| Formula | Symmetry | System | Functional | Remark | Result |
|---|---|---|---|---|---|
| α-B₆O | - | carbon incorporated on the oxygen sublattice, under the most favorable growth conditions for the defect | ML-r2SCAN with HSE06 band edges | further charges may be stable | defect formation energy at mid-gap 0.3 eV |
| amorphous Hf42C37Ta21 oxide | - | - | ML-DFT-r2SCAN | a learned potential made the glass | static dielectric constant ε0 12 |
| tetragonal ZnCd₂Te₃ | I4/mmm, tetragonal | - | ML-r2SCAN+rVV10 | - | predicted energy band gap 0.0 eV |
| Ag2Cd3(P2O7)2 | P-1 | - | ML-r2SCAN, quasi-harmonic to first order | - | average linear CTE at 300 K (r2SCAN) 9 ×10⁻⁶ K⁻¹ |
| Ca2TaN3 | C2/c | - | ML-DD-RSH-CAM | - | predicted energy band gap 3.6 eV |
| rhombohedral LiTlRa₂Mg₄Cr₂O₈(PO₄)₄ | R3, rhombohedral | - | ML-r2SCAN+rVV10 | - | predicted energy band gap 2.5 eV |
| Ni(111) contact to ZrSe₂ monolayer | - | - | ML-r2SCAN+rVV10 with HSE06 band edges | this method failed a lab check | Ec − EF at the interface 0.3 eV |
| orthorhombic Al₄Zn₂AsP₇ | Pnma, orthorhombic | - | ML-DFT-r2SCAN | - | r2SCAN electronic dielectric constant 9 |
| Pd3Ti on amorphous Al2O3 | - | - | ML-DFT-r2SCAN | a learned potential made the glass; this method failed a lab check | effective work function 4.5 eV |
| rhombohedral KNa₃H₄RhAu | R3m, rhombohedral | - | ML-r2SCAN+rVV10 | - | CBM effective mass 0.5 m0 |
| amorphous P19Li33Se48 | - | - | ML-r2SCAN+rVV10 | a learned potential made the glass | material density 3.8 g/cm3 |
| ZnS(110)/HfW₂ interface | - | - | ML-r2SCAN with HSE06 band edges | this method failed a lab check | Ec − EF at the interface 1.0 eV |
| tetragonal Ti₁₅TlAl₁₆ | P4/mmm, tetragonal | - | ML-DFT-r2SCAN | - | B0 116 GPa |
| rhombohedral Al₂GeTe | R-3m, rhombohedral | - | ML-DFT-HSE06 | - | predicted energy band gap 0.8 eV |
| Ba3SrSb2O9 | C2/m | - | ML-DFT-r2SCAN | - | hole mass 4 m0 |
| cubic MgBi₂ | Pa-3, cubic | (110) slab | ML-r2SCAN+rVV10 | - | E_surf 0.5 J/m2 |
| amorphous 79P₂O₅-21B₂O₃ (mol%) | - | - | ML-DFT-r2SCAN | a learned potential made the glass | static dielectric constant ε0 4.9 |
| monoclinic BaYIr | C2/m, monoclinic | - | ML-DFT-r2SCAN | - | Drude plasma energy ħΩ_p 2.4 eV |
| MgH4C4O6 | C2/c | - | ML-DFT-r2SCAN | - | shear modulus 21 GPa |
| monoclinic Pb₂Zn₂(PO₄)₂(TeO₃) | P2₁/c, monoclinic | - | ML-DFT-r2SCAN | - | CBM effective mass 1.7 m0 |
| Rh(001) coating on scheelite-structured LiYF₄(112) | - | - | ML-r2SCAN+rVV10 | this method failed a lab check | work of separation 0.6 J/m2 |
| triclinic Zn₄O(SeO₃)₃ | P-1, triclinic | - | ML-r2SCAN and HSE06 | - | optical permittivity ε_opt 3.3 |
| tetragonal HgAl₂Se₄ | I-42m, tetragonal | temperature: 300 K | ML-r2SCAN+rVV10 | - | kL (no isotope scattering) 2.7 W/m·K |
| monoclinic Ba₃Sr₃Cu₂Te₆Mo₄S₆ | C2/c, monoclinic | (001) slab | ML-r2SCAN+rVV10 | - | E_surf 0.6 J/m2 |